Wherever a method is named below, the value is a machine-learned estimate of what it would give, not a calculation or measurement. Some random noise has been added.

Q: What is the ML-predicted DFT-HSE06 binding energy (positive if they attract) (between neutral defects) for interstitial Al next to interstitial Co in zinc-blende AlAs (F-43m)? A: about 1.2 eV.
With exchange and correlation described by ML-predicted DFT-HSE06, the binding energy (energy released when two neutral defects form a neutral pair) for 1L-WSe2 containing Ru on the W sublattice and an added S atom on top of the layer as nearest neighbours is about 0.9 eV.
Q: What is the ML-predicted DFT-HSE06 association energy (neutral pair from neutral constituents, energy cost of separating the pair) for the Fe_Si-Ga_Si associate in 4H-silicon carbide (P63mc, hexagonal)? A: 1.0 eV.
The binding energy E<sub>b</sub> (positive if bound) for neutral defects for Be on Al's site next to interstitial H in rhombohedral LaAlO3 (R-3c), according to ML-predicted DFT-HSE06, is 4.9 eV.
With exchange and correlation described by ML-predicted DFT-HSE06, the complex binding energy (energy released on pairing) for neutral defects for the H–Li complex (H_i–Li_Al) in AlN is 5.2 eV.
The ML-predicted DFT-HSE06 data give the binding energy (positive if they attract) (between neutral defects) for a complex of the B interstitial and a La vacancy in rhombohedral LaAlO₃ (R3̄c, rhombohedral) as 7.6 eV.
In ML-predicted DFT-HSE06, the association energy (neutral pair from neutral constituents, energy cost of separating the pair) associated with the S_i–Ag_i center in ordered Hf0.5Zr0.5O2 (Pc, alloy in an ordered configuration) is about 3.4 eV.
According to ML-predicted DFT-HSE06, the neutral-pair binding energy (positive when the pair is more stable than its separate neutral parts) for an adsorbed vanadium atom paired with the Sb-on-Se substitution at nearest-neighbour distance in 1L-WSe2 equals about 2.28 eV.
ML-predicted DFT-HSE06 | Cl in an interstitial position complexed with Sc in an interstitial position in 2H-tungsten disulfide (P63/mmc, No. 194) | complex binding energy for neutral pair from neutral constituents (> 0 is attractive) | 2.0 eV
What does ML-predicted DFT-HSE06 give for the binding energy of the complex (positive if bound) for neutral defects of a nearest-neighbor Si_B–Mg_B pair in cubic BAs? 2.1 eV.
At the ML-predicted DFT-HSE06 level, the binding energy (positive if they attract) (between neutral defects) for a complex of a Pd substitutional on Ge and a Si substitutional on Ge in α-quartz germanium(IV) oxide (P3_121) is 1.0 eV.
Within the ML-predicted DFT-HSE06 approximation, the binding energy E_b (positive means attraction) for neutral defects for Cd on La's site next to interstitial Li in rhombohedral LaAlO3 (R-3c) takes the value 5.1 eV.
Entry for one B atom adsorbed on the sheet as a nearest neighbour of an added Pt atom on top of the layer in 1L-MoS2: ML-predicted DFT-HSE06 binding energy (energy released when two neutral defects form a neutral pair) = 2.1 eV.
We consider the (Pt(Ti) + H(O)) complex in anatase (titanium(IV) oxide), for which the ML-predicted DFT-HSE06 association energy (positive if bound) for neutral defects is 1.8 eV.
The ML-predicted DFT-HSE06 number for the E<sub>bind</sub> (neutral defects, isolated defects minus complex) of a pair made of the oxygen self-interstitial and a nickel interstitial in orthorhombic Si<sub>2</sub>N<sub>2</sub>O (Cmc2<sub>1</sub>, No. 36) is 3.6 eV.
